Machine-learning estimates (not simulated directly).

Crystal & Symmetry & System & Theory & Remark & Result \\
\hline
R-3m KSmS2(10-14) on P-31m CdAs2O6(10-10) & - & - & ML-r²SCAN+rVV10 with HSE06 band edges & 4f levels left out & valence band offset (KSmS$_2$ relative to CdAs$_2$O$_6$) 2.95 eV \\
Zn$_4$Si$_3$As$_6$S & R3 & - & ML-r²SCANh & - & high-frequency dielectric constant 9.1 \\
Ba$_2$Cu(BO$_3$)$_2$ & C2/m & - & ML-r2SCAN & without LO-TO splitting & top zone-centre optical mode 1286 1/cm \\
Th3Pd4 & R-3 & - & ML-r²SCAN, quasi-harmonic to first order & - & direction-averaged linear expansion coefficient α$_L$(300 K) computed with the r2SCAN functional 10.8 ppm/K \\
Rh & P63/mmc & dilute Se solute & ML-r2SCAN & - & solution enthalpy referenced to the pure solute element 0.91 eV \\
AuPt$_{21}$Br$_2$N$_{48}$ & Cc & - & ML-r2SCAN & - & enthalpy of formation 0.26 eV atom⁻¹ \\
TaLa$_5$N$_6$ & C2/m & - & ML-HSE06 & - & estimated energy gap 0.00 eV \\
ZnMgGe$_2$P$_4$ & I$\bar{4}$ & - & ML-r2SCAN & - & average lattice thermal conductivity κ$_L$ at 300 K without isotope scattering (Boltzmann transport equation, r2SCAN) 24.4 W m⁻¹ K⁻¹ \\
Y3S2Ru & Cmmm & (100) surface & ML-r2SCAN & - & surface formation energy 0.86 J/m2 \\
Fr5Np2Pa3O15 & Pm-3m & - & ML-r²SCAN+rVV10 & - & hole eff. mass 7.5 m_e \\
YLaS$_3$ & P2$_1$/m & - & ML-r2SCAN & - & high-frequency dielectric constant 6.51 \\
Os/β-Ga$_2$O$_3$ (001) Schottky contact & - & - & ML-r²SCAN with HSE06 band edges & this method failed a lab check & Schottky barrier Φ$_n$ 1.08 eV \\
BeAu/Si (001) Schottky contact, with Bi segregated at the interface & - & - & ML-r²SCAN with HSE06 band edges & this method failed a lab check & Schottky barrier Φ$_n$ 0.46 eV \\
Sr$_2$Ru$_3$O$_{10}$ (100) [C2/m]/ZnF$_2$ (110) [P4$_2$/mnm], lattice match 2 & - & - & ML-r²SCAN+rVV10 & this method failed a lab check & work per unit area to separate the interface into two free surfaces 0.72 J/m2 \\
TiS$_2$ contact to PdSe$_2$ monolayer & - & - & ML-r²SCAN+rVV10 with HSE06 band edges & this method failed a lab check & Schottky barrier Φ$_n$ 1.77 eV \\
Cu$_2$CaRaO$_4$ & P4/mmm & - & ML-r²SCAN+U & without LO-TO splitting & top zone-centre optical mode 552 1/cm \\
C$_{16}$H$_{13}$IN$_2$O & P$\bar{1}$ & - & ML-r2SCAN & - & r2SCAN electronic dielectric constant 3.23 \\
SnMgAs$_2$ & I$\bar{4}$2d & As-on-Sn antisite defect (AsSn) & ML-r²SCAN with HSE06 band edges & further charges may be stable & (0/-1) acceptor level above the valence band 1.31 eV \\
MnSr$_2$O$_3$ & P$\bar{3}$m1 & - & ML-r²SCAN+U and HSE06 & - & ε$_s$ 23.2 \\
YSF & P4/nmm & substitutional Hf impurity at the Y site (HfY) & ML-HSE06 & further charges may be stable & (+1/0) donor level above the valence band 2.24 eV \\
TiN (100) [Fm$\bar{3}$m] on top of ZnGeAs$_2$ (110) [I$\bar{4}$2d] & - & - & ML-r²SCAN+rVV10 with HSE06 band edges & this method failed a lab check & Schottky barrier Φ$_n$ 0.79 eV \\
Pm-3m ScPt(110) on I4/mmm Ca4As2O(001) & - & - & ML-r²SCAN+rVV10 & this method failed a lab check & work per unit area to separate the interface into two free surfaces 1.19 J/m2 \\
ordered Zr$_{0.5}$Ti$_{0.5}$Te$_3$ & Pm & - & ML-r²SCAN+rVV10 & - & bulk elastic modulus 30.7 GPa \\
melt-quenched amorphous (Al$_2$O$_3$)$_{0.229}$(Y$_2$O$_3$)$_{0.2}$(SiO$_2$)$_{0.329}$(SrO)$_{0.243}$ & - & - & ML-r2SCAN & a learned potential made the glass & estimated energy gap including band tails 4.33 eV \\
Au (111)/Zr-terminated Zr$_2$SnC (0001) interface & - & - & ML-r²SCAN+rVV10 & this method failed a lab check & reversible work per unit area to separate the interface into two free surfaces 4.19 J/m2 \\
melt-quenched amorphous Sb$_{20}$Te$_{14}$S$_{66}$ & - & - & ML-r²SCAN with HSE06's shift & a learned potential made the glass; this method failed a lab check & estimated optical gap E$_{opt}$ from Tauc extrapolation 1.28 eV \\
amorphous Sn79Li21 oxide & - & - & ML-r²SCAN with HSE06's shift & a learned potential made the glass; this method failed a lab check & estimated optical gap E$_{opt}$ from Tauc extrapolation 2.42 eV \\
HfMgO$_3$(111) & Cmcm & from the bulk band edges & ML-r2SCAN & - & ionization potential 6.64 eV \\
melt-quenched amorphous In$_{33}$Ge$_{30}$Te$_{33}$Se$_4$ & - & - & ML-r²SCAN+rVV10 & a learned potential made the glass & formation energy per atom -0.10 eV atom⁻¹ \\
LaAl$_{0.75}$Lu$_{0.25}$O$_3$/KTa$_{0.25}$Nb$_{0.75}$O$_3$, strained to SrTiO$_3$ (001) & - & - & an ML model of a dielectric-dependent hybrid + SOC & this method failed a lab check & conduction band offset (KTa$_{0.25}$Nb$_{0.75}$O$_3$ relative to LaAl$_{0.75}$Lu$_{0.25}$O$_3$) -3.25 eV \\
Ga$_2$AgLiSe$_4$ & I$\bar{4}$ & absolute temperature 300 K & ML-r2SCAN & - & isotopically pure lattice thermal conductivity 2.22 W m⁻¹ K⁻¹ \\
Mg in Ag at 800 K & - & - & ML-r2SCAN & - & ΔG$_{seg}$ (bulk → GB) -0.13 eV \\